| Formula | Space group | Case | Functional | Remark | Result |
|---|---|---|---|---|---|
| LaNi2Ir | R-3m | - | ML-r²SCAN | - | Drude plasma energy ħΩ_p 2.74 eV |
| tetragonal K12Na2LiTa10Nb5O45 | I-4m2 | at 300 kelvin | ML-r²SCAN | - | isotopically pure lattice thermal conductivity 2.71 W/(m·K) |
| AlAs0.1875Sb0.8125/In0.625Al0.375P0.6875Sb0.3125 on AlSb(001) | - | - | ML-HSE06+SOC | this method failed a lab check | valence band lineup (AlAs0.1875Sb0.8125 measured from In0.625Al0.375P0.6875Sb0.3125) 0.01 eV |
| tetragonal Ba6InGa9Ge12Au2 | I4/mmm | - | ML-r²SCAN | - | modulus of elasticity in shear 28.2 GPa |
| orthorhombic Li3Mg2Ti10O20 | Pmm2 | - | ML-HSE | - | estimated band gap Eg 1.12 eV |
| orthorhombic Y2AlB2 | Cmmm | (130) surface plane | an ML model of the study of adsorption in HSE06 (starting from r2SCAN's structures) | - | E_ads of H2O (HSE06) -0.98 eV |
| silver-silicon glass (78 at.% Ag and 22 at.% Si) | - | - | ML-r2SCAN with HSE06's shift | a learned potential made the glass; this method failed a lab check | estimated optical gap E_opt from Tauc extrapolation 1.94 eV |
| Si28.2Y6.3Al4.7O37.1N23.7 glass | - | - | ML-HSE | a learned potential made the glass | estimated Eg (with band tails) 4.49 eV |
| triclinic BaRe2O8·H2O | P-1 | temperature: 300 | ML-r²SCAN | - | Tr(κL)/3 of the isotopically pure material at 300 K (BTE, r2SCAN functional) 0.94 W/(m·K) |
| trigonal Al8Ga4Ni7Ir | P-3m1 | - | ML-r²SCAN | - | bulk elastic modulus 152 GPa |
| monoclinic W2P2O7 | C2/m | (110) surface plane | ML-r2SCAN+U | - | IP 5.28 eV |
| cubic GaZr7N8 | Fm-3m | - | ML-r²SCAN | - | modulus of elasticity in shear 137 GPa |
| tetragonal NaCo2O2(SO4)2 | P4mm | - | ML-r²SCAN | - | estimated band gap Eg 0.05 eV |
| P2_12_12_1 BaGeO3(001)/P6_3/mmc Zr2N2S(0001) interface | - | - | ML-r2SCAN+rVV10 with HSE06 band edges | - | valence band lineup (BaGeO3 measured from Zr2N2S) -3.04 eV |
| Sn3Ni on top of a-ZrO2 | - | - | ML-r²SCAN | a learned potential made the glass; this method failed a lab check | EWF 4.29 eV |
| elemental bismuth-II | - | single strontium impurity atom | ML-r2SCAN+rVV10 | - | enthalpy of solution from the pure element -1.65 eV |
| a-ZrO2 deposited on Ga2AsP | - | - | ML-r2SCAN with hybrid band edges | a learned potential made the glass; this method failed a lab check | conduction-edge offset (barrier for electrons) 1.06 eV |
| monoclinic Ni2FeF6 | P2_1/c | - | ML-r2SCAN+U | - | bulk elastic modulus 88 GPa |
| trigonal Cr2(SeO3)3 | P-3c1 | neutral V_Se defect, Se-rich limit | ML-r²SCAN | - | defect formation energy 3.52 eV |
| double-layer BiSe2O5(OH) | - | - | ML-r2SCAN+rVV10 | this method failed a lab check | work of separation 0.300 J/m2 |
| orthorhombic AgSe2 | Pnnm | (100) surface plane | ML-r²SCAN | - | adsorption energy of NH3 calculated with the r²SCAN functional -0.50 eV |
| crystalline HfNb on top of a-SiO2 | - | - | ML-r²SCAN | a learned potential made the glass; this method failed a lab check | EWF 3.74 eV |
| P2_1/c As2Se3(010)/P-3m1 CaMg2As2(0001) interface | - | - | ML-r2SCAN+rVV10 with HSE06 band edges | - | valence band lineup (As2Se3 measured from CaMg2As2) -1.26 eV |
| zirconium-tungsten-silicon glass (59 at.% Zr, 32 at.% W and 9 at.% Si) | - | - | ML-r²SCAN | a learned potential made the glass | density 9.57 g cm⁻³ |